Tl3AsS3 in R3m, #160, (11-20)-oriented surface by an ML model of the study of adsorption in HSE06 (starting from r²SCAN's structures) -> energy of hydrogen adsorption with the Heyd–Scuseria–Ernzerhof (HSE06) functional 0.71 eV
AuBiSb in P2_13, #198, (100)-oriented surface by an ML model of the study of adsorption in HSE06 (starting from r²SCAN's structures) -> energy of hydrogen adsorption with the Heyd–Scuseria–Ernzerhof (HSE06) functional 0.16 eV